ML estimates for possibly hypothetical materials:

We ran ML-r²SCAN on the (10-11) surface of CaPd2Ga3 (P6/mmm) and found that its surface energy is 1.19 J/m².

When N on O's site in SrSO4 (Pnma) (in the growth that favours it most) is calculated with ML-r2SCAN with HSE06 band edges (remark: further charges may be stable), the formation energy for E_F in the middle of the band gap is 2.41 eV.

We ran ML-r2SCAN+rVV10 on Ba10Cd2Hg3As10 (Pm, no. 6) and found that its r2SCAN-BTE orientationally averaged lattice thermal conductivity at 300 K in the isotopically pure limit is 0.82 W/(m·K).

When In2WO7 (C2/c, no. 15) is calculated with ML-r2SCAN+rVV10, the estimated band gap is 2.23 eV.

When Mn2GaAu3 (Cm, no. 8) is calculated with ML-r²SCAN, the ΔH_f is -0.26 eV atom⁻¹.

We ran ML-BEEF-vdW, on RPBE's structures on the V6CoAs (100) surface (Pm-3, no. 200) and found that its E_ads(N) from BEEF-vdW is -2.50 eV.

When Ca3BaPd8 (R3m, no. 160) is calculated with ML-r²SCAN, the bare plasma frequency ω_pl is 3.04 eV.

We ran ML-r2SCAN+rVV10 on non-crystalline Y0.81Zr0.12Mg0.07O1.525 (remark: a learned potential made the glass) and found that its ΔE_f is -3.74 eV atom⁻¹.

When the Al5Si4 (110) surface (P2_1/m, no. 11) is calculated with ML-r²SCAN, the work function is 4.37 eV.

When Ca2SnGeP8O24 (C2/c, no. 15) is calculated with ML-r²SCAN, the average electron effective mass is 3.7 m_0.

When Mg hopping between interstitial positions in Mg3Tc2 (P1, no. 1) (path: the easiest) is calculated with ML-r2SCAN on a learned potential's paths, the migration barrier is 0.17 eV.

When the InxAl1−xN (x = 0.125)/InxAl1−xN (x = 0.1875) heterojunction, pseudomorphic on GaN(0001) is calculated with ML-HSE06 + SOC (remark: this method failed a lab check), the ΔE_v (In0.125Al0.875N relative to In0.1875Al0.8125N) is -0.16 eV.

When the (100) surface of Sr2NbSnP3O14 (C2/m) (from the bulk band edges) is calculated with ML-HSE06, the VBM depth below vacuum is 7.95 eV.

We ran ML-r2SCAN+rVV10 on cubic BaSe(100) on top of tetragonal Zr3GeO8(001) (remark: this method failed a lab check) and found that its work of separation (WoS) is 0.72 J/m².

When the PbHfO3/BaxSr1−xZrO3 (x = 0.5) heterojunction, pseudomorphic on SrZr0.5Hf0.5O3(001) is calculated with an ML model of a dielectric-dependent hybrid + SOC (remark: this method failed a lab check), the ΔE_v (PbHfO3 relative to Ba0.5Sr0.5ZrO3) is 1.18 eV.

When amorphous Zr58Mo42 oxide is calculated with ML-r2SCAN+rVV10 (remark: a learned potential made the glass), the elastic modulus (E) is 85 GPa.

When O on S's site in Ge2OsS6 (R3) is calculated with ML-HSE06 (remark: further charges may be stable), the (+/0) CTL above the VBM is 0.22 eV.

When Na2ZnSn (Cmcm) is calculated with ML-r²SCAN, the shear modulus is 16.1 GPa.

When PdGa5/Ga2AsP(110) is calculated with ML-r²SCAN, the interface energy per unit area is 0.64 J/m².

When Cr(OH)F (P2_12_12_1, no. 19) is calculated with ML-HSE06, the estimated band gap is 3.73 eV.

We ran ML-HSE06 on Nb22H20N6O10Zn (P-1) and found that its estimated band gap is 0.00 eV.

We ran ML-r²SCAN on the MgNb2O6 (010) surface (C2/m, no. 12) and found that its surface energy is 0.91 J/m².

We ran ML-r2SCAN+rVV10 on the interface between Ta(110) and tungsten carbide-type MoC(10−11) (remark: this method failed a lab check) and found that its interfacial cleavage energy is 4.72 J/m².

When the SrLaMnAlO6 (103) surface (P4/nmm, no. 129) is calculated with ML-r2SCAN+rVV10, the surface energy is 1.84 J/m².